Ag(111) on ZrO2-ended BaZrO3(001) (cubic perovskite structure) / ML-r2SCAN+rVV10 with HSE06 band edges / n-type Schottky barrier 1.83 eV